Estimates, from a fitted model

# ML-estimated bandgap [electron volts]; ML-estimated indentation hardness [gigapascals]; ML-estimated incompressibility [GPa]
P2Pb4Si6O21 4.88 6.0 73
K2ZnSi0.4Sn0.6S4 3.02 1.50 24
LiBi2Sb3O11 3.34 7.1 120
Ti2Te4Br2O11 (P-1, No. 2) 2.87 3.03 38
La4I3O4 4.73 2.67 36
InAs0.17P0.83 1.20 4.59 66
In5Se7Cl2 1.85 1.15 28
KSiTlS3 2.76 1.13 21
Rb2PdCl4 1.94 0.75 14
CoSi4Sb6 0.39 4.31 70
EuLiSb0.85P0.15 0.76 2.59 36
C0.4Yb1.6S3 1.88 3.15 68
RbNa2NbSe4 2.37 1.05 17
GdMo2HO8 (Pbcn, No. 60) 3.85 3.99 76
Ce2MgS4 2.35 3.11 68
As2CuAgSe4 1.21 1.29 50